Al<sub>3</sub>O<sub>3</sub>N (space group R-3m), substitutional beryllium impurity at the aluminum site; ML-r²SCAN with HSE06 band edges (remark: further charges may be stable); transition level ε(0/-) measured from the VBM: 1.61 eV
BaCa2(CO3)2F2 (space group Cmcm), K on Ba's site; ML-r²SCAN with HSE06 band edges (remark: further charges may be stable); transition level ε(0/-) measured from the VBM: 1.58 eV
Li3VS4 (space group P-43m), V on Li's site; ML-HSE06 hybrid DFT (remark: further charges may be stable); transition level ε(0/-) measured from the VBM: 3.01 eV
CdAg<sub>2</sub>GeTe<sub>3</sub>S (space group Cm), silver vacancy defect; ML-r²SCAN+rVV10 with HSE06 band edges (remark: further charges may be stable); transition level ε(0/-) measured from the VBM: 0.04 eV
InLaGeTe<sub>4</sub> (space group I-4), tellurium vacancy defect; ML-r²SCAN+rVV10 with HSE06 band edges (remark: further charges may be stable); transition level ε(0/-) measured from the VBM: 0.53 eV
In<sub>3</sub>TlLu<sub>20</sub>S<sub>36</sub> (space group P-1), substitutional magnesium impurity at the lutetium site; ML-r²SCAN with HSE06 band edges (remark: further charges may be stable); transition level ε(0/-) measured from the VBM: 0.44 eV
ordered AgInTe<sub>1.5</sub>S<sub>0.5</sub> (space group C2), substitutional chlorine impurity at the sulfur site; ML-r²SCAN+rVV10 with HSE06 band edges (remark: further charges may be stable); transition level ε(0/-) measured from the VBM: 1.04 eV
Rb2CuP (space group Pnma), C on P's site; ML-HSE06 hybrid DFT (remark: further charges may be stable); transition level ε(0/-) measured from the VBM: 1.38 eV
HgCu<sub>2</sub>SiS<sub>4</sub> (space group Pmn2<sub>1</sub>), substitutional lithium impurity at the mercury site; ML-HSE06 hybrid DFT (remark: further charges may be stable); transition level ε(0/-) measured from the VBM: 0.06 eV
Ag3BO3 (space group R-3c), C on O's site; ML-r²SCAN with HSE06 band edges (remark: further charges may be stable); transition level ε(0/-) measured from the VBM: 1.70 eV
Sn3O4 (space group P21/c), I on O's site; ML-r²SCAN+rVV10 with HSE06 band edges (remark: further charges may be stable); transition level ε(0/-) measured from the VBM: 2.31 eV
Cu4TiTe4 (space group P-43m), Ti vacancy; ML-HSE06 hybrid DFT (remark: further charges may be stable); transition level ε(0/-) measured from the VBM: 0.38 eV
Ga<sub>2</sub>La<sub>2</sub>PbSrO<sub>8</sub> (space group P2<sub>1</sub>), oxygen vacancy defect; ML-r²SCAN with HSE06 band edges (remark: further charges may be stable); transition level ε(0/-) measured from the VBM: 4.04 eV
Rb2LiTm2InSe6 (space group #12), Sn_In defect; ML-HSE06 hybrid DFT (remark: further charges may be stable; 4f levels left out); transition level ε(0/-) measured from the VBM: 1.39 eV
TiNa<sub>3</sub>Si<sub>2</sub>O<sub>9</sub> (space group P2<sub>1</sub>/c), substitutional nitrogen impurity at the oxygen site; ML-DD-RSH-CAM (remark: further charges may be stable); transition level ε(0/-) measured from the VBM: 4.42 eV
AlAgO<sub>2</sub> (space group Pna2<sub>1</sub>), substitutional magnesium impurity at the aluminum site; ML-HSE06 hybrid DFT (remark: further charges may be stable); transition level ε(0/-) measured from the VBM: 0.70 eV
SrBa<sub>2</sub>As<sub>4</sub> (space group Fdd2), substitutional carbon impurity at the arsenic site; ML-r²SCAN+rVV10 with HSE06 band edges (remark: further charges may be stable); transition level ε(0/-) measured from the VBM: 1.08 eV
Ca<sub>2</sub>Si<sub>5</sub>N<sub>8</sub> (space group Pmn2<sub>1</sub>), substitutional carbon impurity at the nitrogen site; ML-HSE06 hybrid DFT (remark: further charges may be stable); transition level ε(0/-) measured from the VBM: 1.58 eV
MgGeN<sub>2</sub> (space group Pna2<sub>1</sub>), nitrogen vacancy defect; ML-r²SCAN with HSE06 band edges (remark: further charges may be stable); transition level ε(0/-) measured from the VBM: 3.30 eV
WCu<sub>2</sub>S<sub>4</sub> (space group I-42m), substitutional niobium impurity at the tungsten site; ML-HSE06 hybrid DFT (remark: further charges may be stable); transition level ε(0/-) measured from the VBM: 0.50 eV
GaIn<sub>3</sub>CdSb<sub>4</sub>Te (space group R-3m), substitutional nitrogen impurity at the tellurium site; ML-r²SCAN+rVV10 with HSE06 band edges (remark: further charges may be stable); transition level ε(0/-) measured from the VBM: 0.01 eV
Ca2TiSnSi2O10 (space group P-1), In on Sn's site; ML-r²SCAN with HSE06 band edges (remark: further charges may be stable); transition level ε(0/-) measured from the VBM: 1.32 eV
PrOCl (space group P4/nmm), praseodymium interstitial; ML-r²SCAN+rVV10 with HSE06 band edges (remark: further charges may be stable; 4f levels left out); transition level ε(0/-) measured from the VBM: 5.22 eV
YGaN<sub>2</sub> (space group I-42d), nitrogen vacancy defect; ML-HSE06 hybrid DFT (remark: further charges may be stable); transition level ε(0/-) measured from the VBM: 2.80 eV
ZnSe (space group F-43m), substitutional nitrogen impurity at the selenium site; ML-r²SCAN with HSE06 band edges (remark: further charges may be stable); transition level ε(0/-) measured from the VBM: 0.08 eV
Sc<sub>2</sub>SeS<sub>2</sub> (space group Immm), substitutional zirconium impurity at the scandium site; ML-r²SCAN with HSE06 band edges (remark: further charges may be stable); transition level ε(0/-) measured from the VBM: 2.19 eV
Al<sub>10</sub>ZnO<sub>16</sub> (space group R3m), substitutional lithium impurity at the zinc site; ML-HSE06 hybrid DFT (remark: further charges may be stable); transition level ε(0/-) measured from the VBM: 0.67 eV
Cu2MoS4 (space group P-42m), Nb on Mo's site; ML-DD-RSH-CAM (remark: further charges may be stable); transition level ε(0/-) measured from the VBM: 0.83 eV
ordered Mg<sub>0.75</sub>Hg<sub>0.25</sub>Te (space group P-43m), substitutional nitrogen impurity at the tellurium site; ML-HSE06 hybrid DFT (remark: further charges may be stable); transition level ε(0/-) measured from the VBM: 0.29 eV
RuAsP (space group Pmn21), Ru vacancy; ML-r²SCAN with HSE06 band edges (remark: further charges may be stable); transition level ε(0/-) measured from the VBM: 0.64 eV
SrLaSbS4 (space group Pnma), La on Sr's site; ML-r²SCAN+rVV10 with HSE06 band edges (remark: further charges may be stable); transition level ε(0/-) measured from the VBM: 1.98 eV
VK<sub>3</sub>O<sub>3</sub>S (space group P2<sub>1</sub>/m), substitutional nitrogen impurity at the oxygen site; ML-HSE06 hybrid DFT (remark: further charges may be stable); transition level ε(0/-) measured from the VBM: 1.78 eV